| compound | space group | case | method | remark | result |
|---|---|---|---|---|---|
| Na2MgSbI | P4/nmm | H_i center | an ML model of the study of a defect (r²SCAN, against HSE06's band edges) | further charges may be stable | ΔH_f of the defect at E_F = E_VBM + E_g/2 in its most favorable growth limit 1.6 eV |
| LiGaS2 | Pna21 | Ga on S's site, in the growth that favours it most | ML-r²SCAN with HSE06 band edges | further charges may be stable | formation energy with the Fermi level at midgap 2.8 eV |
| RbPb2F5 | Immm | F_i center, in the growth that favours it most | ML-r²SCAN with HSE06 band edges | further charges may be stable | formation energy with the Fermi level at midgap -0.5 eV |
| TiSn3O8 | Immm | As on O's site, in the growth that favours it most | ML-r²SCAN with HSE06 band edges | further charges may be stable | formation energy with the Fermi level at midgap 3.2 eV |
| CdSbS2Cl | Pnma | F_S center, in the growth that favours it most | ML-r²SCAN with HSE06 band edges | further charges may be stable | formation energy with the Fermi level at midgap 0.4 eV |
| DyPtSb | F-43m | As on Sb's site, in the growth that favours it most | ML-r²SCAN with HSE06 band edges | further charges may be stable | formation energy with the Fermi level at midgap 0.4 eV |
| La2Si2O7 | P21/c | interstitial Co | an ML model of the study of a defect (r²SCAN, against HSE06's band edges) | further charges may be stable | ΔH_f of the defect at E_F = E_VBM + E_g/2 in its most favorable growth limit 2.4 eV |
| GaSiAs | Cmc21 | Mg_i center | an ML model of the study of a defect (r²SCAN+rVV10, against HSE06's band edges) | further charges may be stable | ΔH_f of the defect at E_F = E_VBM + E_g/2 in its most favorable growth limit 2.4 eV |
| Ga3AlSb4 | P-1 | V_Ga center, in the growth that favours it most | ML-r²SCAN with HSE06 band edges | further charges may be stable | formation energy with the Fermi level at midgap 1.6 eV |
| Hf7ScGe7F59 | P21 | Hf_Ge center, in the growth that favours it most | ML-r²SCAN with HSE06 band edges | further charges may be stable | formation energy with the Fermi level at midgap 0.1 eV |
| WMoSe4 | P-6m2 | interstitial H, in the growth that favours it most | ML-r²SCAN+rVV10 with HSE06 band edges | further charges may be stable | formation energy with the Fermi level at midgap 1.6 eV |
| MgCd2BeS4 | I-4 | O_i center | an ML model of the study of a defect (r²SCAN+rVV10, against HSE06's band edges) | further charges may be stable | ΔH_f of the defect at E_F = E_VBM + E_g/2 in its most favorable growth limit 2.5 eV |